ML-r2SCAN+rVV10 gives a two-layer Ta₂AgF₁₂ slab (remark: this method failed a lab check) a work of separation of 0.259 J/m². ML-r2SCAN+rVV10 predicts that an isolated Pd solute atom in Fe in P6₃/mmc has a heat of solution from its element of 0.19 eV.